Estimates from a network trained on simulations for known or invented materials:

ML-r2SCANh run on SrY6TcSi8O28 (P1, #1) (remark: without LO-TO splitting) finished: highest Γ-point phonon frequency = 1093 cm^-1
ML-r2SCAN+rVV10 run on SrNa2SiSe3S (Cm, #8) (remark: without LO-TO splitting) finished: highest Γ-point phonon frequency = 492 cm^-1